ML-HSE06 predicts that CaBeTe4O12 in P-1 has a predicted energy band gap of 3.8 eV.
ML-r2SCAN gives La2MgAg2 in P4/mbm an elastic shear modulus of 14 GPa.
ML-r²SCAN+rVV10 predicts that Pmn21 Cu2HgSiSe4(010) on I-43m Pd16S7(110) (remark: this method failed a lab check) has a work of separation W_sep of 1.3 J m⁻².
ML-r²SCAN+U and HSE06 gives Li2MoOF5 in P1 a static εr of 7.
ML-r2SCAN predicts that CdZnGeS4 in I-4 has a formation energy of -0.7 eV per atom.
ML-r2SCAN gives the SnPt3O6 (011) surface in Immm a surface energy of 0.9 J m⁻².
ML-r2SCAN gives BaHfWO6 in P63/mcm a predicted energy band gap of 3.9 eV.
ML-r²SCAN+rVV10 with HSE06 band edges gives the Hf2Si(001) [I4/mcm]/LaYO3(001) [Pnma] contact, fit 3 (remark: this method failed a lab check) an electron injection barrier of 2.0 eV.
ML-r2SCAN predicts that La3CuBi2 in P4/mmm has an elastic shear modulus of 24 GPa.
ML-r²SCAN+rVV10 predicts that CdSCl in Immm has an elastic shear modulus of 13 GPa.
an ML model of a dielectric-dependent hybrid + spin-orbit coupling predicts that the junction between CaSn0.25Ti0.75O3 and Y0.5Bi0.5Al0.25Sc0.75O3 grown on CaGeO3(001) (remark: this method failed a lab check) has an Ec(Y0.5Bi0.5Al0.25Sc0.75O3) - Ec(CaSn0.25Ti0.75O3) of 1.1 eV.
ML-r²SCAN+rVV10 gives a film of TaB(010) [Cmcm] on Ba2SnO4(001) [I4/mmm] (remark: this method failed a lab check) a work of separation W_sep of 1.5 J m⁻².
ML-r²SCAN+rVV10 gives the AgMnInSe3 (310) surface in C2221 a valence band maximum below the vacuum level of 5.8 eV.
ML-HSE06 + spin-orbit coupling gives the junction between GaAsSb (Sb fraction 0.375) and GaAsSb (Sb fraction 0.1875) grown on GaSb(001) (remark: this method failed a lab check) an Ec(GaAs0.8125Sb0.1875) - Ec(GaAs0.625Sb0.375) of -0.1 eV.
an ML model of a learned potential predicts that amorphous Si93Ti3Al4 oxide has a density ρ of 2.2 g/cm3.
ML-r2SCAN gives PrLuO3 in P-62m a mean linear CTE at 300 K of 8 ppm/°C.
ML-r2SCAN predicts that the NaCaAlSi2O7 (102) surface in P21 has a surface energy of 1.2 J m⁻².
ML-r²SCANh gives KLiNb2O4 in P63/mmc an ion-clamped dielectric constant of 7.2.
ML-r2SCAN predicts that Ti8Rh8Co15 in F-43m has a predicted energy band gap of 0.0 eV.
ML-HSE06 + spin-orbit coupling gives the junction between SiGe (Ge fraction 0.21875) and SiGe (Ge fraction 0.1875) grown on Ge(110) (remark: this method failed a lab check) an Ec(Si0.8125Ge0.1875) - Ec(Si0.78125Ge0.21875) of 0.0 eV.
ML-r²SCAN+rVV10 predicts that Cd(AsF6)F in P-1 has a me* of 0.7 m_e.
ML-r2SCAN predicts that TmCo4Ge2 in P42/mnm has a formation energy of -0.3 eV per atom.
ML-r²SCAN with HSE06's shift predicts that amorphous Zr58Ta25Si17 oxide (remark: a learned potential made the glass; this method failed a lab check) has a predicted optical gap E_opt from Tauc extrapolation of 5.0 eV.
ML-r2SCAN predicts that the Ag2Ga2TeSe3 (110) surface in C2 has a surface energy of 0.3 J m⁻².
ML-r2SCAN gives the TbSmMn2FeRe (114) surface in I-4m2 an electron work function of 3.4 eV.
ML-HSE06 + spin-orbit coupling predicts that the junction between InGaP (In fraction 0.5625) and In0.0625Al0.9375As0.8125P0.1875 grown on In0.8125Al0.1875P(001) (remark: this method failed a lab check) has an Ev(In0.5625Ga0.4375P) - Ev(In0.0625Al0.9375As0.8125P0.1875) of 0.1 eV.
ML-r²SCAN with HSE06 band edges gives interstitial Li in RuMo2Se4 in P-1 (remark: further charges may be stable) an E(+/0) - E_VBM of 0.9 eV.
ML-HSE06 + spin-orbit coupling gives the junction between In0.6875Al0.3125As0.5P0.5 and AlGaSb (Al fraction 0.25) grown on InAs(001) (remark: this method failed a lab check) an Ec(Al0.25Ga0.75Sb) - Ec(In0.6875Al0.3125As0.5P0.5) of 0.5 eV.
ML-r2SCAN gives Na8SnO6 in P-4 a predicted energy band gap of 2.3 eV.
ML-HSE06 gives TiCrAs2 in P-3m1 a predicted energy band gap of 0.0 eV.
ML-r²SCAN with HSE06 band edges gives Gd on Ba's site in Ba2SnO4 in I4/mmm (in the growth that favours it most) (remark: further charges may be stable) a formation energy with the Fermi level at midgap of 0.2 eV.
ML-r²SCAN with hybrid band edges predicts that amorphous Sn0.9Al0.1O1.95 on monolayer WSe2 (remark: a learned potential made the glass; this method failed a lab check) has an electron barrier height of -1.8 eV.